Approximate values from a learned model (not first-principles results):

| formula | method | VBO (LaAlO3 − PbTe) [eV] |
|---|---|---|
| R-3c LaAlO3(11-20)/Fm-3m PbTe(110) heterojunction, coincidence cell 3 | ML-r²SCAN+rVV10 with HSE06 band edges | -2.8 |